Output of a DFT surrogate for known or invented materials.

ML-r2SCAN meta-GGA gives SnAl2Se4 in Fd-3m an electronic permittivity by r2SCAN of 9.
ML-r2SCAN meta-GGA predicts that a neutral Bi vacancy in ZrTiBi in P4/nmm (Bi-rich growth conditions) has a formation energy of 3.4 eV.
ML-HSE06 hybrid DFT predicts that K2W(O2)4 in P21/c has a predicted band gap of 4.1 eV.
ML-HSE06 hybrid DFT gives a N substitutional on O in Y2(CO3)3 in I213 (remark: further charges may be stable) a transition level above valence band (0/-1) of 3.1 eV.
ML-r2SCAN meta-GGA predicts that MnNi5Pd2 in I4/mmm has a formation energy of -0.1 eV per atom.
ML-r2SCAN with HSE06 band edges gives a Li substitutional on Zn in ZnBe3Se4 in P-43m (remark: further charges may be stable) a transition level above valence band (0/-1) of 0.3 eV.
ML-r2SCAN on a learned potential's paths gives V(Cd) migration in Ca2Mg3CdNiS7 in Pc (ion charge: 3, path: the easiest) a migration barrier of 0.9 eV.
ML-r2SCAN+rVV10 gives the (332) Ba3Li3NbS13 surface in I422 (from the bulk band edges) an ionization potential of 4.9 eV.
ML-r2SCAN+rVV10 predicts that melt-quenched amorphous La-Ba-Pb-Ga-O (cation ratio La:Ba:Pb:Ga = 60:19:17:4) (remark: a learned potential made the glass) has a density of 6.4 g/cm³.
ML-r2SCAN meta-GGA gives amorphous B51Ge42Si7 oxide (remark: a learned potential made the glass) a static dielectric constant of 4.4.
ML-r2SCAN meta-GGA gives the (0001) NiRe2O8 surface in P-3m1 an ionization potential of 8.7 eV.
ML-r2SCAN meta-GGA gives Zr3Pa3Sn2N5 in P-6m2 a predicted band gap of 0.0 eV.